Learned estimates of DFT results for materials that may not exist

[ML-r²SCAN] HfGeCu (space group Pnma), neutral Cu vacancy, Cu-rich: formation energy = 0.71 eV